Neural-network predictions for possibly hypothetical materials

## ScSe/InAlAs<sub>2</sub> (001) Schottky contact
ML-r2SCAN with HSE06 band edges results
remark: this method failed a lab check
electron Schottky barrier: 0.6 eV

## Ti<sub>5</sub>Si<sub>3</sub>/AlN (000-1) Schottky contact
ML-r2SCAN with HSE06 band edges results
remark: this method failed a lab check
electron Schottky barrier: 2.5 eV

## Mg<sub>2</sub>Au/CdS (0001) Schottky contact
ML-r2SCAN with HSE06 band edges results
remark: this method failed a lab check
electron Schottky barrier: -0.2 eV

## TiGe<sub>2</sub>/3C-SiC (110) Schottky contact
ML-r2SCAN with HSE06 band edges results
remark: this method failed a lab check
electron Schottky barrier: 0.5 eV

## LaTe/CdS (10-10) Schottky contact
ML-r2SCAN with HSE06 band edges results
remark: this method failed a lab check
electron Schottky barrier: -0.1 eV

## ZrNi on Si(001), with segregated Al
ML-r2SCAN with HSE06 band edges results
remark: this method failed a lab check
electron Schottky barrier: 0.4 eV

## Mg<sub>2</sub>Y/GaN (0001) Schottky contact
ML-r2SCAN with HSE06 band edges results
remark: this method failed a lab check
electron Schottky barrier: 0.6 eV

## YPt<sub>3</sub>/AlGaN<sub>2</sub> (0001) Schottky contact
ML-r2SCAN with HSE06 band edges results
remark: this method failed a lab check
electron Schottky barrier: 2.1 eV